formula  space group  system  theory  remark  result
PtCuO2  R-3m  chromium-on-platinum substitution, in the growth that favours it most  ML-r²SCAN with HSE06 band edges  further charges may be stable  formation energy with the Fermi level at midgap 1.22 eV
In0.125Ga0.875As0.1875Sb0.8125/Al0.4375Ga0.5625Sb heterojunction on a (001) AlSb substrate  -  -  ML-HSE06+SOC  this method failed a lab check  valence band offset (In0.125Ga0.875As0.1875Sb0.8125 relative to Al0.4375Ga0.5625Sb) 0.19 eV
PbTa/amorphous SiO2 interface  -  -  ML-r²SCAN  a learned potential made the glass; this method failed a lab check  WF_eff 4.12 eV
Si(111) with a TiB2 overlayer, with segregated La  -  -  ML-r²SCAN  -  interfacial energy 1.48 J m⁻²
amorphous SiO2/HfO2 with an oxide layer of 75% V and 25% P  -  -  ML-r²SCAN  a learned potential made the glass; this method failed a lab check; the HfO2 is largely crystalline  change in threshold voltage -0.303 V
film of BaHCl(001) on Ca2SnO4(010)  -  -  ML-r²SCAN+rVV10  this method failed a lab check  W_sep 0.77 J m⁻²
In2Pd  I4/mcm  -  ML-r²SCAN  -  ω_p 6.78 eV
Mg23Ba6  Fmm2  (010) face  ML-r²SCAN  -  E_ad of H using r²SCAN -0.62 eV
film of BaSe(100) on MnF2(101)  -  -  ML-r²SCAN+rVV10  this method failed a lab check  W_sep 0.66 J m⁻²
Ta3ScO9  P21/m  oxygen vacancy defect  ML-DD-RSH-CAM  further charges may be stable  (+/0) defect level above the top of the valence band 5.18 eV
MgBi3Ca4  R3  -  ML-r²SCAN  -  E_form -0.90 eV/atom
NaCl(100) with a tetragonal YSi2(001) overlayer, coincidence cell 2  -  -  ML-r²SCAN+rVV10 with HSE06 band edges  this method failed a lab check  n-type SBH 3.08 eV
GaZnAgSe3  R3m  -  ML-HSEsol  -  ε(0) 10.0
Pd6YLa  P4/mmm  (100) face  ML-r²SCAN  -  surface energy per unit area 1.47 J m⁻²
Y5Gd3La2Li4Na6O20  P21/c  -  ML-r²SCAN  -  K_0 100 GPa
a-Al2O3-MgO-HfO2-SiO2 (molar ratio 31.6:32.9:21.1:14.5)  -  -  ML-r²SCAN  a learned potential made the glass  static dielectric constant ε_0 9.9
Ca2BaSi7Se12S5  P-1  -  ML-r²SCAN+rVV10  -  shear modulus G 12.1 GPa
a-Ga2O3-WO3-GeO2-Nb2O5 (molar ratio 41.8:28.4:22.4:7.5)  -  -  ML-r²SCAN+rVV10  a learned potential made the glass  formation energy per atom (E_form) -2.08 eV/atom
P-4m2 Si3Ge(112) [diamond structure (110)] on P42/mnm ZnF2(100), fit 3  -  -  ML-r²SCAN+rVV10 with HSE06 band edges  -  valence band offset (Si3Ge relative to ZnF2) 5.06 eV
InAlAs2(001) with a VPd3 overlayer  -  -  ML-r²SCAN  -  interfacial energy 0.23 J m⁻²
yttrium chromate(VI) (Y2Cr3O12)  Fddd  (111) face, from the bulk band edges  ML-HSE  -  valence band maximum below the vacuum level 8.63 eV
AlAs/In0.25Al0.75As0.75P0.25 heterojunction on a (001) In0.125Al0.875As substrate  -  -  ML-HSE06+SOC  this method failed a lab check  valence band offset (AlAs relative to In0.25Al0.75As0.75P0.25) -0.05 eV
AlInNi2O5  P21/m  neutral oxygen vacancy defect, O-rich  ML-HSE  -  formation energy E_f 4.38 eV
a-Ti0.61B0.39O0.96N0.56  -  -  ML-r²SCAN+rVV10  a learned potential made the glass  tensile modulus 128 GPa
In8Y21Gd3Te48  P-4  -  ML-r²SCAN  without LO-TO splitting  highest Γ-point phonon frequency 187 1/cm
CdSe/Cd0.5625Mg0.4375Te heterojunction on a (001) CdTe substrate  -  -  ML-HSE06+SOC  this method failed a lab check  valence band offset (CdSe relative to Cd0.5625Mg0.4375Te) -0.17 eV
Ni2LiSrF10  C2/c  -  ML-r²SCAN  -  E_form -2.55 eV/atom
monolayer h-BN on IrO2(110)  -  -  ML-r²SCAN+rVV10 with HSE06 band edges  this method failed a lab check  n-type SBH 3.95 eV
amorphous Si21As6Se48Te25  -  -  ML-r²SCAN+D3  a learned potential made the glass  formation energy per atom (ΔE_f) -0.18 eV/atom
film of BaTe3(100) on InGaP2(112) [zincblende (110)], coincidence cell 4  -  -  ML-r²SCAN+rVV10  this method failed a lab check  W_sep 0.55 J m⁻²
LiGa3As2Se2  P-4m2  C on As's site  ML-HSE  further charges may be stable  (0/-) defect level above the top of the valence band 0.07 eV
Au3Mg on amorphous HfO2  -  -  ML-r²SCAN  a learned potential made the glass; this method failed a lab check  WF_eff 4.02 eV